Estimated by a model fitted to DFT

## GaSb, interstitially diffusing C, q = -2, zinc-blende
estimated HSE06 results
activation energy for migration: 0.96 eV

## tetragonal SrTiO3 (space group I4/mcm), Y on Ti's site next to Y on Ti's site
ML-HSE06 results
binding energy (attraction positive) for Y_Ti(-1) + Y_Ti(-1) → Y_Ti–Y_Ti(-2): -0.27 eV

## In0.5Ga0.5As, with In and Ga in alternate (001) planes (the real alloy is mostly random), extra, interstitial Cu atom beside I substituting for As
surrogate HSE06 results
remark: shallow levels aren't counted
+3/+1 thermodynamic level (from VBM): 0.47 eV

## InGaZnO4 (space group P2/m), Ti at a Ga site beside a Ga atom occupying an O site, an ordered alloy
estimated HSE06 results
remark: shallow levels aren't counted
ε(+6/+4) measured down from the conduction band edge: 2.17 eV

## monoclinic HfO2 (space group P21/c), Mo on Hf's site next to interstitial O
ML-HSE06 results
neutral binding energy: 2.1 eV

## wurtzite BeO, Ag_Be substitution next to a La_Be substitution
surrogate HSE06 results
association energy for Ag_Be(-3) + La_Be(-1) → Ag_Be–La_Be(-4): 0.56 eV

## ZnTe, N interstitial carrying total charge +1, zinc-blende
surrogate r2SCAN results
migration enthalpy: 0.76 eV

## α-quartz SiO2, Sb substituting for Si and P substituting for Si on neighbouring sites
surrogate HSE06 results
remark: shallow levels aren't counted
ε(+2/0) above the valence band maximum: 3.35 eV

## beta-Ga2O3 (space group C2/m), 1NN complex of P occupying one Ga site with the O vacancy
ML-estimated HSE06 results
remark: shallow levels aren't counted
+4/+2 charge-state transition energy above the VBM: 2.3 eV

## bulk hexagonal BN, Ca on the B sublattice next to the H_i defect
estimated HSE06 results
charge-conserving binding energy for Ca_B(0) + H_i(+1) → Ca_B–H_i(+1): 2.46 eV

## zinc-blende CdTe (space group F-43m), F at an interstitial site as a nearest neighbour of Si substituting for Cd
ML-predicted HSE06 results
binding energy associated with Si_Cd(+2) + F_i(-1) → Si_Cd–F_i(+1): 0.81 eV

## bixbyite In2O3 (space group Ia-3), complex of an Ag_In substitution and a Sn_In substitution
ML-predicted HSE06 results
remark: shallow levels aren't counted
+2/+1 charge-state transition energy above the VBM: 0.23 eV

## SiGe (space group F-43m), interstitial Ni diffusion, ordered zinc-blende, charge +2
ML-predicted r2SCAN results
migration barrier: 0.6 eV

## cubic CaF2, single B atom replacing Ca paired with a single Na interstitial at nearest-neighbour distance
ML-estimated HSE06 results
remark: shallow levels aren't counted
energy of the +2/0 transition above the valence band top: 6.95 eV

## B1 MgO, F_O-V_O pair
surrogate HSE06 results
remark: shallow levels aren't counted
transition level for +1/0 relative to the VBM: 6.43 eV

## Y2O3, interstitial W with charge +4, bixbyite
ML-estimated r2SCAN results
migration barrier: 2.14 eV

## m-ZrO2, one P atom in place of a host Zr atom and the Si_Zr substitutional defect side by side
ML-HSE06 results
remark: shallow levels aren't counted
transition level above valence band (+3/+2): 0.21 eV

## 4H-SiC, P on Si's site next to a vacancy of C
ML-predicted HSE06 results
pair binding energy at total charge +1: 1.15 eV

## wurtzite GaN (space group P63mc), nearest-neighbour configuration of one Hf atom in place of a host Ga atom and the Sc_Ga substitutional defect
ML-HSE06 results
energy lowering upon pairing, Hf_Ga(+1) + Sc_Ga(0) → Hf_Ga–Sc_Ga(+1): 0.1 eV

## Ge (space group Fd-3m), Sb_Ge–V_Ge complex [-1], diamond-cubic
estimated r2SCAN results
migration enthalpy: 0.96 eV

## wurtzite AlN, mobile interstitial Lu in charge state +3
ML-predicted r2SCAN results
hopping barrier for long-range diffusion: 1.57 eV

## rhombohedral LaAlO3 (space group R-3c), nearest-neighbour configuration of Mg occupying one Al site and substitutional W on the La site
ML-estimated HSE06 results
binding energy, neutral complex from neutral partners: 4.21 eV

## 2H-MoS2, nearest-neighbour configuration of Y substituting for Mo and Y occupying one Mo site
ML-HSE06 results
remark: shallow levels aren't counted
charge transition level (-1/-2) below the conduction band minimum: 1.05 eV

## ZnS (space group F-43m), migration of interstitial Ti, zinc-blende, charge +1
surrogate HSE06 results
kinetic barrier to long-range diffusion: 1.31 eV

## cubic InP (space group F-43m), Co interstitial beside Ga in place of one P atom
ML-estimated HSE06 results
remark: shallow levels aren't counted
+3/+2 level below the conduction band minimum: 1.25 eV

## silicon, substitutional P on the Si sublattice next to an extra, interstitial Si atom
estimated HSE06 results
remark: shallow levels aren't counted
location of ε(+1/0) above the valence band edge: 0.44 eV

## YOF (space group R-3m), migration of interstitial Zr, rhombohedral, charge +2
ML-r2SCAN results
activation energy for migration: 1.93 eV

## zinc-blende GaAs, nearest-neighbour configuration of substitutional Fe on the Ga site and a single N atom replacing As
ML-predicted HSE06 results
remark: shallow levels aren't counted
depth of the 0/-1 level below the CBM: 0.98 eV

## θ-Al2O3, La_Al-Sc_Al complex
surrogate HSE06 results
reaction energy gain for La_Al(0) + Sc_Al(0) → La_Al–Sc_Al(0): 0.09 eV

## HfSiO4 (space group I41/amd), interstitial Sb atoms [+5], zircon-type
estimated r2SCAN results
kinetic barrier to long-range diffusion: 1.8 eV

## rutile (TiO2), Sc at a Ti site beside a F atom occupying an O site
ML-predicted HSE06 results
complex binding energy with E_F at the host's own trapped hole's level: 0.12 eV

## wurtzite ZnO, lithium interstitial beside a potassium interstitial
ML-estimated HSE06 results
binding energy (positive if they attract) (Fermi level at the valence band's top): -0.33 eV